Q: What does ML-DFT-r2SCAN give for LaBiGa2O6(0 1 0) surface (Cmc2_1) (from the bulk band edges)?
A: The ionization potential (IP) is 6.55 eV.

Task: estimate the ML-DFT-r2SCAN result for Cs4BaAu6(01-12) surface (R-3c) (from the bulk band edges).
Answer: ionization potential (IP) 2.83 eV

Task: estimate the ML-DFT-r2SCAN result for RbNbS2(21-30) surface (P6_3cm) (from the bulk band edges).
Answer: ionization potential (IP) 2.66 eV

Q: What does ML-DFT-HSE06 give for Ca2CuAsPO8(1 1 -1) surface (P-1) (from the bulk band edges)?
A: The ionization potential (IP) is 7.47 eV.

Q: What does ML-DFT-r2SCAN give for the (10-1) surface of Sr2YYbO6 (P21/c) (from the bulk band edges)?
A: The ionization potential (IP) is 5.45 eV.

Task: estimate the ML-DFT-HSE06 result for the (0 1 0) facet of vanadomalayaite (CaVSiO5) (from the bulk band edges).
Answer: ionization potential (IP) 6.85 eV

Q: What does ML-DFT-r2SCAN give for the (14-50) facet of Sr3Y(BO3)3 (BOYS) (R-3) (from the bulk band edges)?
A: The ionization potential (IP) is 5.92 eV.

Q: What does ML-DFT-HSE06 give for KS4(0 0 1) surface (C2) (from the bulk band edges)?
A: The ionization potential (IP) is 4.90 eV.

Q: What does ML-DFT-r2SCAN give for Li4Ac8Ir3RuO24(0 1 1) surface (P1) (from the bulk band edges)?
A: The ionization potential (IP) is 4.03 eV.

Q: What does ML-DFT-HSE06 give for the (112) surface of AlVO4 (I41/a) (from the bulk band edges)?
A: The ionization potential (IP) is 9.04 eV.

Q: What does ML-DFT-HSE06 give for B6H6Cl2IN2Se2(0 0 1) surface (C2/c) (from the bulk band edges)?
A: The ionization potential (IP) is 6.17 eV.

Q: What does ML-DFT-HSE06 give for Ra4YSbO8(0 0 1) surface (Cmmm) (from the bulk band edges)?
A: The ionization potential (IP) is 4.74 eV.